Within ML-r²SCAN shifted to the HSE06 gap, Ca₄HfGeO₈ [#11] is found to have an onset of direct absorption at 10 per μm of 6.29 eV.
Tb2Co(SO4)2(SeO3)2 [Pnma] was studied in ML-r²SCAN+U shifted to the HSE06 gap, where its onset of direct absorption at 10 per μm equals 6.37 eV.
Within ML-r²SCAN+rVV10 shifted to the HSE06 gap, Cs2KPaS4 [Pmm2] is found to have an onset of direct absorption at 10 per μm of 3.28 eV.
Within ML-r²SCAN+rVV10 shifted to the HSE06 gap, SrErScTe₄ [#10] is found to have an onset of direct absorption at 10 per μm of 2.37 eV.
H₂TeI₆ [#15] was studied in ML-r²SCAN+rVV10 shifted to the HSE06 gap, where its onset of direct absorption at 10 per μm equals 2.44 eV.
TlCaTiNbO6 [R3] was studied in ML-r²SCAN shifted to the HSE06 gap, where its onset of direct absorption at 10 per μm equals 4.01 eV.
Within ML-r²SCAN+rVV10 shifted to the HSE06 gap, RbNaAg₄Bi₂Cl₁₂ [#123] is found to have an onset of direct absorption at 10 per μm of 3.94 eV.
Within ML-r²SCAN shifted to the HSE06 gap, NaNiF3 [P21/m] is found to have an onset of direct absorption at 10 per μm of 7.08 eV.
BaAg₂SiSe₃S [#8] was studied in ML-r²SCAN+rVV10 shifted to the HSE06 gap, where its onset of direct absorption at 10 per μm equals 3.40 eV.
LiCuGa₂Te₄ [#82] was studied in ML-r²SCAN+rVV10 shifted to the HSE06 gap, where its onset of direct absorption at 10 per μm equals 2.45 eV.
Sr₂₄HfGe₇O₄₀ [#44] was studied in ML-r²SCAN shifted to the HSE06 gap, where its onset of direct absorption at 10 per μm equals 6.02 eV.
Hf₆Mg₂TaAlN₁₂ [#31] was studied in ML-r²SCAN shifted to the HSE06 gap, where its onset of direct absorption at 10 per μm equals 3.21 eV.
Hf₂Zn₄H₂O₂F₁₅ [#71] was studied in ML-r²SCAN shifted to the HSE06 gap, where its onset of direct absorption at 10 per μm equals 3.67 eV.
Within ML-r²SCAN+rVV10 shifted to the HSE06 gap, CsRbLiAs [#164] is found to have an onset of direct absorption at 10 per μm of 2.13 eV.
Within ML-r²SCAN+rVV10 shifted to the HSE06 gap, Si₂₀H₁₆Ba₂O₄S₂ [#2] is found to have an onset of direct absorption at 10 per μm of 3.18 eV.
Rb₂LiPaS₄ [#10] was studied in ML-r²SCAN+rVV10 shifted to the HSE06 gap, where its onset of direct absorption at 10 per μm equals 3.30 eV.
RbCdRhBr₆ [#149] was studied in ML-r²SCAN+rVV10 shifted to the HSE06 gap, where its onset of direct absorption at 10 per μm equals 3.42 eV.
Within ML-r²SCAN shifted to the HSE06 gap, CsRbRe₂O₈ [#139] is found to have an onset of direct absorption at 10 per μm of 6.01 eV.
Na(IF₅)₂(HF₂) [#140] was studied in ML-r²SCAN shifted to the HSE06 gap, where its onset of direct absorption at 10 per μm equals 6.70 eV.
Within ML-r²SCAN+rVV10 shifted to the HSE06 gap, Ge3(ClF4)F5 [P21/c] is found to have an onset of direct absorption at 10 per μm of 6.37 eV.
Within ML-r²SCAN shifted to the HSE06 gap, FrMgGaF6 [Imma] is found to have an onset of direct absorption at 10 per μm of 9.16 eV.
Hf₁₀H₂₆Cl₂MgN₆S₈ [#2] was studied in ML-r²SCAN+rVV10 shifted to the HSE06 gap, where its onset of direct absorption at 10 per μm equals 2.63 eV.
Within ML-r²SCAN+rVV10 shifted to the HSE06 gap, FrAg₃P₁₂Se₉O₂ [#157] is found to have an onset of direct absorption at 10 per μm of 2.96 eV.
Within ML-r²SCAN+U shifted to the HSE06 gap, MnTe2S5 [Pc] is found to have an onset of direct absorption at 10 per μm of 1.76 eV.
La₂Mg₃Ge₃Se₉O₃ [#4] was studied in ML-r²SCAN shifted to the HSE06 gap, where its onset of direct absorption at 10 per μm equals 3.57 eV.
Within ML-r²SCAN shifted to the HSE06 gap, Li2SrTe2 [P-3m1] is found to have an onset of direct absorption at 10 per μm of 4.02 eV.
CsTaS₂ [#15] was studied in ML-r²SCAN+rVV10 shifted to the HSE06 gap, where its onset of direct absorption at 10 per μm equals 1.74 eV.
Within ML-r²SCAN+rVV10 shifted to the HSE06 gap, Cs₃IrO₃ [#63] is found to have an onset of direct absorption at 10 per μm of 3.60 eV.
La₆ReO₁₀ [#1] was studied in ML-r²SCAN+rVV10 shifted to the HSE06 gap, where its onset of direct absorption at 10 per μm equals 3.05 eV.
Within ML-r²SCAN+rVV10 shifted to the HSE06 gap, La₃Se₄Br [#62] is found to have an onset of direct absorption at 10 per μm of 3.07 eV.
Within ML-r²SCAN+rVV10 shifted to the HSE06 gap, C₂₀H₂₀Cl₂O₈Mg [#117] is found to have an onset of direct absorption at 10 per μm of 4.76 eV.
C₂H₆RbO₆P [#14] was studied in ML-r²SCAN+rVV10 shifted to the HSE06 gap, where its onset of direct absorption at 10 per μm equals 7.84 eV.